Estimates, from a fitted model

For each compound: ML-estimated volume per atom [Å³]; ML-estimated Debye temperature [K]; ML-estimated formation enthalpy [eV per atom]
Rb3TlBr6, 38 112 -1.46
Ti6Cr12Si17Ge2, 13.0 642 -0.46
P3Si, 16.8 445 -0.18
NaWP2O8, 13.2 386 -2.36
K3P4H5S14 (C2/c), 22 211 -0.54
ordered CeZn2.5Cd0.5, 21 247 -0.35
LaSCl0.3Br0.7, 27 229 -2.52
Rb3Er2Br9, 35 134 -2.15